formula; symmetry; theory; mean interband ε2 from 800 to 2500 nm
Pd7MoGa2; P1; ML-r²SCAN; 49.3
Y4Zr7Si2N9; Pm-3m; ML-r²SCAN; 31.1
La4Sn7Pd3Rh; R-3m; ML-r²SCAN; 28.5
Ca2Ga7In; P-31m; ML-r²SCAN; 32.0